ML estimates for known or invented materials (not simulated directly).

| Compound | Space group | Method | Reflectance at 550 nm [%] |
|---|---|---|---|
| Ti2Mn2Ir2InZn | P-4m2 | ML-DFT-r2SCAN | 49.3 |
| Hf3ScV6C8 | P6/mmm, #191 | ML-DFT-r2SCAN | 48.9 |
| Re3As4 | C2/m, #12 | ML-DFT-r2SCAN | 45.4 |
| Y3RhIr2Sb3 | P-62m | ML-DFT-r2SCAN | 42.1 |
| Zn7Bi5 | C2/m, #12 | ML-r2SCAN+rVV10 | 62.0 |
| Tb2ZnGe3 | P63/mmc, #194 | ML-DFT-r2SCAN | 53.8 |
| Zr6Cu4Sn2Rh | Pmm2, #25 | ML-DFT-r2SCAN | 48.7 |
| Ca2ScSe3 | C2/c, #15 | ML-DFT-r2SCAN | 12.6 |